Estimates for ideal, clean interfaces

When RbErO2(10-14) on top of ε-GaSe(0001) is calculated with ML-r2SCAN+rVV10, the work of separation is 0.39 J/m^2.

When NaCl(110) on top of RbBr(110) is calculated with ML-r2SCAN+rVV10, the work of separation is 0.36 J/m^2.

We ran ML-r2SCAN+rVV10 on P63/mmc LaSeF(0001) on P-3m1 CaZn2P2(10-11) and found that its work of separation is 0.73 J/m^2.

We ran ML-r2SCAN+rVV10 on Sr3SiO(010) on top of RbBr(100) and found that its work of separation is 0.42 J/m^2.

We ran ML-r2SCAN+rVV10 on Cr3Si(110) on top of Ni5Ge3(100) and found that its work of separation is 5.16 J/m^2.

We ran ML-r2SCAN+rVV10 on P-3m1 ZrTe2(0001) on P-6m2 MoP(10-11) and found that its work of separation is 1.09 J/m^2.

When ZrW2(100) on top of HfSi2(010) is calculated with ML-r2SCAN+rVV10, the work of separation is 5.25 J/m^2.

We ran ML-r2SCAN+rVV10 on Rh2S3(010) on top of c-BN(110) and found that its work of separation is 0.72 J/m^2.

When BeTe(110) on top of SrTiN2(001) is calculated with ML-r2SCAN+rVV10, the work of separation is 0.46 J/m^2.

When Al(100) on top of CaGeN2(001) is calculated with ML-r2SCAN+rVV10 (remark: this method failed a lab check: work of separation), the work of separation is 2.15 J/m^2.

When Gd2BiO2(001) on top of PtGe(001) is calculated with ML-r2SCAN+rVV10, the work of separation is 2.53 J/m^2.

When Hf5Al3N(10-10) on top of Ti3AlN(110) is calculated with ML-r2SCAN+rVV10, the work of separation is 3.69 J/m^2.

We ran ML-r2SCAN+rVV10 on Al(111) on SrSnO3(001) (orthorhombic perovskite structure) (remark: this method failed a lab check: a work of adhesion's change between two substrates) and found that its work of separation is 2.23 J/m^2.

We ran ML-r2SCAN+rVV10 on LuIr2(111) on top of Ta2C(0001) and found that its work of separation is 5.93 J/m^2.

We ran ML-r2SCAN+rVV10 on P-62m Pt2Ge(10-10) on P6222 NbSi2(10-10) and found that its work of separation is 3.79 J/m^2.

When PtO2(100) on top of CsH(100) is calculated with ML-r2SCAN+rVV10, the work of separation is 1.53 J/m^2.

We ran ML-r2SCAN+rVV10 on Pd5B2(100) on top of ZrGe(010) and found that its work of separation is 3.16 J/m^2.

When FePt(100) on top of Sn(101) is calculated with ML-r2SCAN+rVV10, the work of separation is 3.36 J/m^2.

We ran ML-r2SCAN+rVV10 on Sc(0001) on PtCoO2(01−12) (delafossite structure) (remark: this method has passed no lab check, and failed one on pairs that react) and found that its work of separation is 4.34 J/m^2.

We ran ML-r2SCAN+rVV10 on P63/mmc RhTe(10-11) on P-3m1 Nd2O3(01-11) (remark: this method failed a lab check: work of separation) and found that its work of separation is 1.2 J/m^2.

We ran ML-r2SCAN+rVV10 on a CuAu(101) coating on NbO(110) (niobium monoxide structure) (remark: this method has passed no lab check, and failed one on pairs that react) and found that its work of separation is 2.47 J/m^2.

When Cu(111) on top of SrZn2As2(0001) is calculated with ML-r2SCAN+rVV10 (remark: this method failed a lab check: work of separation), the work of separation is 1.58 J/m^2.

When a Ti(0001) coating on ThO2(111) (fluorite structure) is calculated with ML-r2SCAN+rVV10 (remark: this method failed a lab check: a work of adhesion's change between two substrates), the work of separation is 1.86 J/m^2.

We ran ML-r2SCAN+rVV10 on an Y(0001) coating on Li2O(110) (antifluorite structure) (remark: this method failed a lab check: a work of adhesion's change between two substrates) and found that its work of separation is 1.46 J/m^2.